| formula | space group | theory | volume [Å³ per atom] |
|---|---|---|---|
| triclinic Rb10Ge(PO4)4 | P1, No. 1 | ML-r²SCAN | 19.1 |
| hexagonal Ti3SiPb7C4 | P6_3/mmc, No. 194 | ML-GGA-PBEsol | 20.7 |